Surrogate-model predictions

ML-HSE06 hybrid DFT predicts that a monovacancy adjacent to a Mn interstitial in diamond (C) has an E_bind for neutral defects (energy released on pairing) of 9.32 eV.
ML-r2SCAN meta-GGA gives interstitial Pd diffusion in corundum Al2O3 (charge state +1) a migration barrier of 1.91 eV.
ML-estimated HSE06 hybrid DFT gives Ti at the Hf position adjacent to a Cu interstitial in zircon-type HfSiO4 an E_bind for n-type limit, E_F = E_c (energy released on pairing) of 0.03 eV.
ML-estimated HSE06 hybrid DFT predicts that a C interstitial adjacent to a Na interstitial in C-type Y2O3 has an E_bind for C_i^{2+} + Na_i^{+} -> (C_i-Na_i)^{3+} (energy released on pairing) of -0.28 eV.